amorphous Si95Mg5 oxynitride with 23% N was studied in ML-r2SCAN with HSE06's shift (remark: a learned potential made the glass; this method failed a lab check), where its predicted Tauc gap energy ET equals 5.7 eV.
Within ML-r2SCAN+rVV10, Gd₃BiO₃ (001) with a CeO₂ (110) overlayer (remark: this method failed a lab check) is found to have a work of separation (WoS) of 2.0 J/m2.
the rhombohedral Ni₂CuC₂(0001) surface (R3̄m) was studied in ML-r2SCAN, where its surface formation energy equals 1.3 J/m2.
Within ML-r2SCAN, Ga3ScO6 (R-3) is found to have a hole eff. mass of 4 m_e.
amorphous Fe76B10Na14 was studied in ML-r2SCAN (remark: a learned potential made the glass; the modulus is about 15% above a fully relaxed glass's), where its E equals 90 GPa.
cubic Fe₃LuH (Pm3̄m) was studied in ML-r2SCAN, quasi-harmonic to first order, where its r²SCAN orientation-averaged coefficient of linear thermal expansion at room temperature equals 12 ×10⁻⁶ K⁻¹.
Within ML-HSE06 with spin–orbit coupling, InₓAl₁₋ₓAs (x = 0.625)/GaAs₁₋ₓSbₓ (x = 0.3125), (001) orientation, at the in-plane lattice constant of GaAs₀.₆₂₅Sb₀.₃₇₅ (remark: this method failed a lab check) is found to have a CBM of the second layer relative to the first layer of 0.0 eV.
The (100) surface of CaCdS2O8 (I-4) was studied in ML-r2SCAN, where its surface formation energy equals 0.5 J/m2.
Within an ML model of a dielectric-dependent hybrid with spin–orbit coupling, SrZrₓHf₁₋ₓO₃ (x = 0.75)/KNbO₃, (001) orientation, at the in-plane lattice constant of KTaO₃ (remark: this method failed a lab check) is found to have a CBM of the second layer relative to the first layer of -2.6 eV.
MgMnSi2O6 (C2/c) was studied in ML-r2SCAN+U, where its E_f equals -2.9 eV atom⁻¹.
amorphous Sn64Ti21Hf10Si5 oxide was studied in ML-r2SCAN+rVV10 (remark: a learned potential made the glass), where its E equals 126 GPa.
Bi₄Ge₃O₁₂ (100) with a W₅Si₃ (110) overlayer was studied in ML-r2SCAN+rVV10 (remark: this method failed a lab check), where its work of separation (WoS) equals 2.4 J/m2.
Within ML-HSE06 with spin–orbit coupling, Al₀.₆₈₇₅Ga₀.₃₁₂₅As₀.₃₇₅Sb₀.₆₂₅/In₀.₅Al₀.₅As₀.₇₅Sb₀.₂₅, (001) orientation, at the in-plane lattice constant of Al₀.₀₆₂₅Ga₀.₉₃₇₅As₀.₃₁₂₅Sb₀.₆₈₇₅ (remark: this method failed a lab check) is found to have a VBM of the first layer relative to the second layer of 0.2 eV.
Within ML-r2SCAN with hybrid band edges, the amorphous Mg₀.₈Nb₀.₂O₁.₁₁N₀.₁₂–SiGe interface (remark: a learned potential made the glass; this method failed a lab check) is found to have a conduction band offset (CBO, the insulator minus the semiconductor) of 1.6 eV.
Within ML-r2SCAN, crystalline TcC on amorphous ZrO₂ (remark: a learned potential made the glass; this method failed a lab check) is found to have an effective work function of 4.2 eV.
In₀.₆₂₅Al₀.₃₇₅As₀.₂₅P₀.₇₅/Al₀.₂₅Ga₀.₇₅As₀.₃₇₅P₀.₆₂₅, (110) orientation, at the in-plane lattice constant of InP was studied in ML-HSE06 with spin–orbit coupling (remark: this method failed a lab check), where its CBM of the second layer relative to the first layer equals -0.2 eV.
Within an ML model of an optimally tuned hybrid with spin-orbit coupling, orthorhombic BiSbS₃ (Pnma) is found to have a predicted VBM–CBM gap of 1.5 eV.
monoclinic Tc₂Ga₂Si (P2/m) was studied in ML-HSE06, where its predicted VBM–CBM gap equals 0.2 eV.
RbNaMnBr4 (P21/m) was studied in ML-r2SCAN+U+rVV10, where its average electron effective mass equals 0.4 m_e.
Within ML-HSE06, triclinic GaSe₂ (P1) is found to have an ε∞ of 7.3.
Within ML-r2SCAN with HSE06 band edges, Ge incorporated on the P sublattice in tetragonal ordered In₀.₅Al₀.₅P (P4̄m2) (under the most favorable growth conditions for the defect) (remark: further charges may be stable) is found to have a midgap formation energy of 0.9 eV.
Within ML-r2SCAN, an isolated Se solute atom in cubic Mg (Fm3̄m) is found to have a ΔH_sol (elemental solute reference) of -0.8 eV.
Within ML-HSE06, the H interstitial in tetragonal ordered Hg₀.₇₅Cd₀.₂₅S (I4̄2m) (remark: further charges may be stable) is found to have a (+1/0) charge transition level above the VBM of 0.8 eV.
Within ML-HSE06, on the structure from r2SCAN, rhombohedral BaVO₂ (R3̄m) is found to have an ε∞ of 5.2.